crystal & space group & theory & remark & result \\
\hline
hexagonal Ba1 Hf3 O9 Pu1 & P-6c2 & ML-DFT (r2SCAN) & - & largest thickness coupling k2 0.3 % \\
monoclinic Cs1 Er1 O12 P4 & P2$_1$/c & ML-DFT (r2SCAN) & - & density 4.0 g/cm³ \\
hexagonal Cu1 Dy1 O2 & P6$_3$/mmc & ML-DFT (r2SCAN) & - & hole mass (along c) 8 m_e \\
Ag(001)–CaZrO$_3$(001) (orthorhombic perovskite structure) interface & - & ML-r2SCAN+rVV10 & this method failed a lab check & contact angle 111 degrees \\
CrW3S8 & P-6m2 & ML-r2SCAN+rVV10 & - & Young's modulus 94 GPa \\
trigonal Ba1 Mo1 O8 S2 & P-3 & ML-hybrid DFT (HSE06) & - & birefringence 0.03 \\
YAl2Mg2B & P4/mmm & ML-DFT (r2SCAN) & probably metallic, and in good metals electrons carry most of the heat & minimum lattice thermal conductivity 1.2 W/(m K) \\
RuIn3Ni8Sb12 & P1 & ML-r2SCAN+rVV10 & - & volume 20 Å³ per atom \\